Calculated results with some random noise added

{"compound": "wurtzite AlN", "system": "first-neighbour pair formed by a single O atom replacing N and an interstitial H atom", "method": "approximate HSE06", "remark": "at or just beyond a band edge in HSE06", "ε(0/-2) measured down from the conduction band edge [eV]": -0.48}
{"compound": "β-Ga2O3", "system": "Be on the Ga sublattice directly beside the Be-on-Ga substitution", "method": "approximate HSE06", "remark": "the host may rearrange around Be_Ga–Be_Ga(+1)", "depth of the +1/0 level below the CBM [eV]": 3.21}
{"compound": "zinc-blende GaP", "system": "complex of a vacant P site and substitutional Zn on the Ga site at nearest-neighbour separation", "method": "approximate HSE06", "distance of the 0/-1 level below the conduction band [eV]": 0.32}
{"compound": "silicon", "system": "Al_Si substitutional defect and a single Te atom replacing Si side by side", "method": "approximate HSE06", "transition level below conduction band (+1/0) [eV]": 0.36}